Values estimated by a neural network for possibly hypothetical materials.

crystal  space group  system  functional  remark  result
iridium triarsenide  #204  C<sub>As</sub>  ML-hybrid DFT (HSE06)  further charges may be stable  (+/0) CTL above the VBM 0.01 eV
Ni<sub>75</sub>Zr<sub>16</sub>Ti<sub>9</sub> metallic glass  -  -  ML-DFT (r2SCAN)  a learned potential made the glass  formation energy per atom -0.27 eV/atom
TaRa<sub>2</sub>Fr<sub>3</sub>O<sub>6</sub>  #70  -  ML-PBE0  -  ε<sub>inf</sub> 3.58
Y4As2O  I4/mmm  -  ML-r²SCAN+rVV10  -  bulk elastic modulus 92 GPa